Estimated by a model fitted to DFT

surrogate HSE06 run on 4H-SiC, Ag on the C sublattice as a nearest neighbour of one Si atom in place of a host C atom (remark: shallow levels aren't counted) finished: energy of the +2/+1 transition above the valence band top = 0.55 eV
ML-predicted HSE06 run on monoclinic HfO2, Ca on the Hf sublattice in the first coordination shell of substitutional Ca on the Hf site finished: energy released by the reaction Ca_Hf(-2) + Ca_Hf(-2) → Ca_Hf–Ca_Hf(-4) = -0.78 eV
surrogate HSE06 run on zircon-type HfSiO4, Mg_Si-V_Hf complex finished: energy lowering upon pairing, Mg_Si(0) + v_Hf(0) → Mg_Si–v_Hf(0) = 2.43 eV
estimated HSE06 run on CdTe, interstitial Ge atom with charge -2, zinc-blende finished: hopping barrier for long-range diffusion = 0.84 eV
ML-r2SCAN run on silicon, mobile interstitial Zr in the +4 charge state finished: long-range migration barrier = 1.62 eV
ML-estimated HSE06 run on alpha-quartz SiO2 (P3221), complex of nitrogen replacing an oxygen atom and a Cr_i interstitial finished: stabilization energy of the pair in N_O(-1) + Cr_i(+1) → N_O–Cr_i(0) = 2.08 eV
surrogate HSE06 run on wurtzite GaN (P63mc), Cr at an interstitial site directly beside Cu substituting for Ga finished: binding energy (positive if they attract) (Cu_Ga(-1) + Cr_i(+2) → Cu_Ga–Cr_i(+1)) = 2.83 eV
estimated hybrid DFT (HSE06) run on θ-Al2O3, defect pair of a hafnium-for-aluminum substitution and interstitial vanadium finished: binding energy E_b (positive means attraction) for p-type limit, E_F = E_v = -1.07 eV
estimated HSE06 run on rutile TiO2, Be_i-Cr_i complex finished: binding energy of the pair in charge state +5 = -0.09 eV
surrogate r2SCAN run on Si3N4, C_N-V_N pair carrying total charge +2, β-phase finished: rate-limiting migration barrier = 3.96 eV
ML-predicted HSE06 run on HfZrO4 (Pc), beryllium in place of one hafnium atom next to a V_Zr vacancy, an ordered alloy (remark: shallow levels aren't counted) finished: -1/-2 charge-state transition energy above the VBM = 1.65 eV
ML-HSE06 run on rutile GeO2, Be_Ge-In_Ge pair finished: energy released by the reaction Be_Ge(0) + In_Ge(0) → Be_Ge–In_Ge(0) = 1.1 eV
ML-predicted r2SCAN run on ZnTe (F-43m), Sn on the Zn site paired with a Zn vacancy, q = 0, zinc-blende finished: kinetic barrier to long-range diffusion = 1.5 eV
ML-predicted HSE06 run on wurtzite AlN, Mn replacing an Al atom paired with Nb replacing an Al atom (remark: shallow levels aren't counted) finished: 0/-1 level relative to the VBM = 4.44 eV
surrogate HSE06 run on zinc-blende InP (F-43m), complex of the Li_i defect and the P-on-In substitution at nearest-neighbour separation (remark: shallow levels aren't counted) finished: transition level above valence band (+3/+1) = 0.48 eV
estimated HSE06 run on zinc-blende GaAs, nearest-neighbor pair of a Li_i interstitial and an extra, interstitial Fe atom (remark: shallow levels aren't counted) finished: position of the +2/+1 level above the VBM = 0.42 eV
ML-HSE06 run on monoclinic ZrO2, Na on Zr's site next to Ni on Zr's site finished: reaction energy gain for Na_Zr(-3) + Ni_Zr(-2) → Na_Zr–Ni_Zr(-5) = -0.73 eV
ML-predicted HSE06 run on orthorhombic Si2N2O, Ge_Si-Si_N complex finished: binding energy for Ge_Si(-2) + Si_N(-1) → Ge_Si–Si_N(-3) = 0.03 eV
ML-predicted HSE06 hybrid DFT run on germanium (Ge), complex formed by a potassium substitutional and vanadium in an interstitial position (remark: shallow levels aren't counted) finished: (0/+1) CTL above the VBM = 0.17 eV
ML-HSE06 run on crystalline InGaZnO4, with Ga and Zn ordered in rows, As_Zn-Ge_In pair (remark: shallow levels aren't counted) finished: transition level for +3/+2 relative to the VBM = 1.51 eV
ML-estimated HSE06 run on bixbyite In2O3, Na on In's site next to Sn on In's site (remark: shallow levels aren't counted) finished: transition level above valence band (0/-1) = 0.73 eV
ML-estimated r2SCAN run on diamond, Cl on C moving with a neighbouring V_C carrying total charge +1 finished: hopping barrier for long-range diffusion = 6.95 eV
ML-HSE06 run on hexagonal La2O3 (P-3m1), one C atom in place of a host O atom paired with Re at a site normally held by La at nearest-neighbour distance finished: association energy for C_O(+6) + Re_La(+2) → C_O–Re_La(+8) = -0.63 eV
ML-estimated HSE06 run on bulk 2H-MoS2, F substituting for S next to Sc substituting for Mo finished: binding energy (positive if they attract) (F_S(+1) + Sc_Mo(-1) → F_S–Sc_Mo(0)) = 1.43 eV
ML-estimated HSE06 run on rock-salt MgO, nearest-neighbour configuration of the C_Mg substitutional defect and the Nb-on-Mg substitution (remark: shallow levels aren't counted) finished: 0/-1 thermodynamic level (from VBM) = 5.03 eV
estimated HSE06 run on beta-Ga2O3 (C2/m), complex of the oxygen vacancy and a manganese interstitial finished: binding energy (positive if they attract) (Fermi level at mid-gap) = -0.73 eV